Estimated by a model fitted to DFT

Rb₂PtS₂(001) (Immm) with an Ag(100) (Fm-3m) overlayer was studied in surrogate r²SCAN+rVV10 (remark: this method failed a lab check: work of separation), where its work of separation (WoS) equals 0.42 J/m^2.
Within surrogate r²SCAN+rVV10, K₂HgO₂(001) (I4/mmm) with an YGa₂(10-11) (P6/mmm) overlayer (remark: this method failed a lab check: work of separation) is found to have a work of separation (WoS) of 0.62 J/m^2.
InBi(102) (P4/nmm) with a Fe₃Al₂Si₄(010) (Cmcm) overlayer was studied in surrogate r²SCAN+rVV10, where its work of separation (WoS) equals 1.75 J/m^2.
Sr(10-11) (P6₃/mmc) with a Cr₅B₃(112) (I4/mcm) overlayer was studied in surrogate r²SCAN+rVV10, where its work of separation (WoS) equals 2.48 J/m^2.
ZrGe₂(021) (Cmcm) with a NbO(110) (Pm-3m) overlayer was studied in surrogate r²SCAN+rVV10, where its work of separation (WoS) equals 2.42 J/m^2.
Within surrogate r²SCAN+rVV10, Fm-3m Ni(100) on P4/nmm LaCuOS(001) (remark: this method failed a lab check: work of separation) is found to have a work of separation (WoS) of 2.51 J/m^2.
Fd-3m C(100) on Immm Na2PtO2(001) was studied in surrogate r²SCAN+rVV10, where its work of separation (WoS) equals 1.14 J/m^2.
Bi(0001) on MoN(0001) (δ-MoN structure) was studied in surrogate r²SCAN+rVV10 (remark: this method has passed no lab check, and failed one on pairs that react), where its interfacial cleavage energy equals 0.78 J/m^2.
Within surrogate r²SCAN+rVV10, RuB₂(001) (Pmmn) with a TiSi₂(010) (Fddd) overlayer is found to have a work of separation (WoS) of 3.78 J/m^2.
Within surrogate r²SCAN+rVV10, ZnSnP₂(101) (I-42d) with an AgCoO₂(10-10) (P6₃/mmc) overlayer is found to have a work of separation (WoS) of 1.05 J/m^2.
Hf₃Si₂(100) (P4/mbm) with a ThN(100) (Fm-3m) overlayer was studied in surrogate r²SCAN+rVV10, where its work of separation (WoS) equals 2.99 J/m^2.
RuAl(100) (Pm-3m) with an YSi(111) (Cmcm) overlayer was studied in surrogate r²SCAN+rVV10, where its work of separation (WoS) equals 5.05 J/m^2.
CdO(100) (Fm-3m) with a Ti₂GaC(0001) (P6₃/mmc) overlayer was studied in surrogate r²SCAN+rVV10 (remark: this method failed a lab check: work of separation), where its work of separation (WoS) equals 5.2 J/m^2.
Within surrogate r²SCAN+rVV10, LuPd(110) (Pm-3m) with a TiW(100) (Fd-3m) [bcc (100)] overlayer is found to have a work of separation (WoS) of 2.83 J/m^2.
Within surrogate r²SCAN+rVV10, ZrSiO₄(100) (I4₁/amd) with a RbHoO₂(0001) (R-3m) overlayer is found to have a work of separation (WoS) of 0.44 J/m^2.
Within surrogate r²SCAN+rVV10, CaMgC₂O₆(21-34) (R-3) with a Ta₂C(01-11) (P-3m1) overlayer (remark: this method failed a lab check: work of separation) is found to have a work of separation (WoS) of 1.09 J/m^2.
P4/mbm Mo3B2(201) on Fm-3m NdSe(100) was studied in surrogate r²SCAN+rVV10, where its work of separation (WoS) equals 2.17 J/m^2.
InF₃(10-14) (R-3c) with a ZrMo₂(100) (Fd-3m) overlayer was studied in surrogate r²SCAN+rVV10 (remark: this method failed a lab check: work of separation), where its work of separation (WoS) equals 3.33 J/m^2.
Within surrogate r²SCAN+rVV10, Au(111) (Fm-3m) with a Gd₂BiO₂(101) (I4/mmm) overlayer is found to have a work of separation (WoS) of 1.16 J/m^2.
Cr₃C(011) (Pnma) with a LaMg₃(100) (Fm-3m) overlayer was studied in surrogate r²SCAN+rVV10, where its work of separation (WoS) equals 2.96 J/m^2.
Fm-3m NdTe(100) on R-3m Ba2NF(10-14) was studied in surrogate r²SCAN+rVV10 (remark: this method failed a lab check: work of separation), where its work of separation (WoS) equals 0.78 J/m^2.
CaCrO₄(110) (I4₁/amd) with a WB₂(0001) (P6₃/mmc) overlayer was studied in surrogate r²SCAN+rVV10 (remark: this method failed a lab check: work of separation), where its work of separation (WoS) equals 2.88 J/m^2.
Within surrogate r²SCAN+rVV10, PbS(110) (Fm-3m) with a NiB(010) (Cmcm) overlayer (remark: this method failed a lab check: work of separation) is found to have a work of separation (WoS) of 1.12 J/m^2.
Al₂O₃(0001) (R-3c) with a HfIr₃(111) (Pm-3m) overlayer was studied in surrogate r²SCAN+rVV10 (remark: this method failed a lab check: work of separation), where its work of separation (WoS) equals 2.15 J/m^2.